# Output of a DFT surrogate for known or invented materials (not simulated directly)

Cu3ZnO4 (Cm, monoclinic), migration of the Cu interstitial, ion charge: 2, path: the easiest by ML-r²SCAN on a learned potential's paths → migration energy ΔE_m 0.29 eV
Ir3Au2 (R-3, rhombohedral), migration of the Ir vacancy, path: the easiest by ML-r²SCAN on a learned potential's paths → migration energy ΔE_m 1.96 eV
cubic boron antimonide, migration of the B vacancy, ion charge: 3, path: the easiest by ML-r²SCAN+rVV10 on a learned potential's paths → migration energy ΔE_m 2.98 eV
Li3SbS2 (P-3m1, trigonal), migration of the S vacancy, path: the easiest by ML-r²SCAN on a learned potential's paths → migration energy ΔE_m 1.01 eV